## Cs2ScAgF7 in Cmce
ML-PBEsol+U results
clamped-ion dielectric permittivity ε(∞): 2.8

## Y2Mo3O12 in C2/c
ML-r2SCAN+U and HSE06 results
clamped-ion dielectric permittivity ε(∞): 3.9

## MgIn8AsP7Se in R3m
ML-DFT-r2SCAN results
clamped-ion permittivity ε_∞ computed with the r2SCAN functional: 9

## KLiGe2O5 in P2_1/c
ML-DFT-r2SCAN results
clamped-ion dielectric permittivity ε(∞): 2.7

## Rb3Au3Sb2 in R-3m
ML-DFT-r2SCAN results
clamped-ion dielectric permittivity ε(∞): 8

## Cs2Te in P4_2/mnm
ML-DFT-r2SCAN results
clamped-ion permittivity ε_∞ computed with the r2SCAN functional: 3.6

## CuMnVF6 in P4_2nm
ML-PBEsol+U results
clamped-ion dielectric permittivity ε(∞): 3.3

## CdCu2O3 in Cmc2_1
ML-DFT-r2SCAN results
clamped-ion permittivity ε_∞ computed with the r2SCAN functional: 6.8

## HfPN3 in C2/c
ML-DFT-HSE06 results
clamped-ion dielectric permittivity ε(∞): 5.8

## BaSc4Ti4O15 in P-3c1
ML-DFT-r2SCAN results
clamped-ion dielectric permittivity ε(∞): 5.1

## MgPdSe2 in P4_2/mmc
ML-DFT-r2SCAN results
clamped-ion permittivity ε_∞ computed with the r2SCAN functional: 8.0

## LiZnP in P4/nmm
ML-DFT-HSE06 results
clamped-ion dielectric permittivity ε(∞): 8

## Na2HfTe3O12 in R-3m
ML-DFT-HSE06 results
clamped-ion dielectric permittivity ε(∞): 3.3

## SrCd2ZnS4 in I-4
ML-HSE06, on the structure from r2SCAN results
electronic contribution to the relative permittivity at the HSE06 level: 4.8

## ZnNiF6 in R-3
ML-DFT-r2SCAN results
clamped-ion permittivity ε_∞ computed with the r2SCAN functional: 3.8

## Ag2CuO4 in P2_1/c
ML-HSE06, on the structure from r2SCAN+U results
clamped-ion dielectric permittivity ε(∞): 9

## NiSiS in P2_13
ML-r2SCAN and r2SCAN+rVV10 results
clamped-ion dielectric permittivity ε(∞): 24

## Mg3Be6Hg3Se12S2 in I-4
ML-DFT-r2SCAN results
clamped-ion permittivity ε_∞ computed with the r2SCAN functional: 6.6

## SmBiCu2O2Se2 in Pmmm
ML-DFT-r2SCAN results
clamped-ion dielectric permittivity ε(∞): 10

## C6H6Br2O3 in C2/c
ML-DFT-r2SCAN results
clamped-ion dielectric permittivity ε(∞): 2.9

## Cr2In2W2O11 in I4_1/amd
ML-DFT-HSE06 results
clamped-ion dielectric permittivity ε(∞): 5.2

## H2Si2O3 in C2
ML-r2SCAN0 results
clamped-ion dielectric permittivity ε(∞): 2.2

## Rb7O2Br3 in I4/mmm
ML-DFT-r2SCAN results
clamped-ion permittivity ε_∞ computed with the r2SCAN functional: 2.7

## Mg4Zn7O11 in R-3m
ML-DFT-HSE06 results
clamped-ion dielectric permittivity ε(∞): 3.8

## KGdMo2O8 in P-1
ML-r2SCAN and HSE06 results
clamped-ion dielectric permittivity ε(∞): 3.5

## La2Bi4O9 in C2
ML-DFT-HSE06 results
clamped-ion dielectric permittivity ε(∞): 5.2

## Cd2FeCrO6 in P-1
ML-DFT-HSE06 results
clamped-ion dielectric permittivity ε(∞): 5.9

## Mg5Be3Cd2Se10 in Cmc21
ML-r2SCAN and r2SCAN+rVV10 results
clamped-ion dielectric permittivity ε(∞): 5.1

## Sn3MoW2O9 in P2/m
ML-DFT-r2SCAN results
clamped-ion dielectric permittivity ε(∞): 7.9

## CaTiSeO6 in P-31c
ML-DFT-HSE06 results
clamped-ion dielectric permittivity ε(∞): 3.7

## Ba8Mg3RuW4O24 in Pm-3m
ML-r2SCAN+U and HSE06 results
clamped-ion dielectric permittivity ε(∞): 4.7

## Sc2Al4WO12 in R-3
ML-DFT-HSE06 results
clamped-ion dielectric permittivity ε(∞): 3.9